These calculated values have been blurred a little, so none is exact.

For the band offset VBM(AlAs) − VBM(AlAs$_{0.6875}$P$_{0.3125}$) of AlAs/AlAs0.6875P0.3125 on GaAs(001), approximate HSE06+SOC yields about 0.1 eV.
Approximate DFT-r2SCAN | the Zr impurity in Rh at T = 550 K | minimum segregation energy | -0.7 eV
With approximate DFT-HSE06, the (1−/3−) thermodynamic transition level above the valence band edge for the vacancy–Si complex (VO–SiY) in cubic Y$_2$O$_3$ is 4.90 eV.
The predicted vacancy formation energy (VFE) for v$_{Ni}$-mediated Al$_{Ni}$ diffusion in cubic Ni (Fm$\bar{3}$m, fcc), using approximate DFT-r2SCAN, is 1.70 eV.
For Y on Hf's site next to a vacancy of O in monoclinic HfO2 (P21/c), the E$_{bind}$ for neutral pair from neutral constituents (energy released on pairing) at the approximate DFT-HSE06 level of theory is about 4.25 eV.
Method: approximate r²SCAN+rVV10 with HSE06 band edges; property: band offset CBM(Al$_4$CO$_4$) − CBM(Al$_2$O$_3$); structure: an Al$_4$CO$_4$ (010) (Cmc2$_1$)/Al$_2$O$_3$ (100) (C2/m) junction; value: -1.68 eV.
Note that the approximate DFT-HSE06 migration energy in the (0 0 1) plane for Fe migration by the interstitial mechanism in La2O3 (P-3m1, hexagonal, charge +1, unpaired electrons: 3) is about 0.35 eV.
For the Φ$_{Bn}$ shift of an amorphous Ti$_{0.50}$Si$_{0.50}$ contact on Si (sample 4) with Ga at void site 2 of the film, next to 1 Ti and 5 Si atoms, approximate r²SCAN (VASP, relaxed) yields about 0.10 eV.
Using approximate DFT-HSE06, we find that the (1+/1−) thermodynamic transition level below the conduction band edge for La-site Si (SiLa) in hexagonal La$_2$O$_3$ (P$\bar{3}$m1) is 1.02 eV.
In the case of the vacancy–F complex (VO–FO) in cubic MgO (Fm$\bar{3}$m), the (2+/1+) thermodynamic transition level above the valence band edge from approximate DFT-HSE06 is 2.94 eV.
The dopant segregation energy referenced to the bulk for In for Si in plane 2 (site 2, with 4 Si as neighbours) at a contact of amorphous Ti0.50Si0.50 on Si, sample 10, according to approximate r²SCAN (VASP, relaxed, spin orbit: False), is about -0.9 eV.
For La on Hf's site next to N on O's site in monoclinic HfO2 (P21/c), approximate DFT-r2SCAN gives the metastable (1−/2−) thermodynamic transition level above the valence band edge as about 1.96 eV.
The predicted segregation energy relative to bulk silicon for Be_Si at the GaP/Si(001) heterointerface (1.69×10¹⁴ atoms/cm²), using approximate DFT-HSE06, is about -1.23 eV.
Based on approximate DFT-HSE06, the E$_{bind}$ for neutral pair from neutral constituents (energy released on pairing) for the Be–Zn complex (Be$_{i}$–Zn$_{Ga}$) in wurtzite GaN (P6$_3$mc) is estimated at about 4.20 eV.
